Machine-learning estimates, not calculations

P-42_1c Pd4Se(001)/Fd-3m HfW2(110)
functional: ML-r2SCAN+rVV10
work of separation: 5.5 J/m²

P4/nmm HfSiS(001)/R-3c Al2O3(01-12)
functional: ML-r2SCAN+rVV10
remark: this method failed a lab check: work of separation
work of separation: 0.98 J/m²

I-42d CuPN2(110) on Pnma YCuS2(100)
functional: ML-r2SCAN+rVV10
work of separation: 1.22 J/m²

film of Pt(111) on BaO-ended BaZrO3(001)
functional: ML-r2SCAN+rVV10
remark: this method failed a lab check: a work of adhesion's change between two substrates
work of separation: 1.05 J/m²

P6/mmm LaZn5(0001)/Im-3m Na(110)
functional: ML-r2SCAN+rVV10
work of separation: 1.24 J/m²

Fm-3m Pd(100)/Fm-3m Rb2Se(110)
functional: ML-r2SCAN+rVV10
remark: this method failed a lab check: work of separation
work of separation: 1.22 J/m²

Pm-3m LaZn(110) on I-42m NiSi3P4(102)
functional: ML-r2SCAN+rVV10
remark: this method failed a lab check: work of separation
work of separation: 2.28 J/m²

I4/mmm Pt2Si(100)/P6_3/mmc Zr(10-10)
functional: ML-r2SCAN+rVV10
work of separation: 4.31 J/m²

P6_3cm YInO3(10-10)/I-4 ZnGa2Te4(100)
functional: ML-r2SCAN+rVV10
work of separation: 0.41 J/m²

P-6m2 MoP(0001)/P6_3/mmc SrAgP(0001)
functional: ML-r2SCAN+rVV10
remark: this method failed a lab check: work of separation
work of separation: 3.09 J/m²

film of Ag(001) on Ti5Si3(10−10)
functional: ML-r2SCAN+rVV10
remark: this method has passed no lab check, and failed one on pairs that react
work of separation: 2.46 J/m²

I4_1/amd Sn(110)/P6/mmm AlB2(0001)
functional: ML-r2SCAN+rVV10
work of separation: 1.34 J/m²